CdIn4As4S [R3m] / ML-r2SCAN meta-GGA / static k value 14.8
Na₂CdSiO₄ [I4̄2m] / ML-r2SCAN meta-GGA / static k value 6.8
Ba₂MgB₃C₃O₉Ta₃ [R3] / ML-HSE06 hybrid DFT / static k value 15.4
AuNiF₅ [C2/c] / ML-r2SCAN+U and HSE06 / static k value 4.86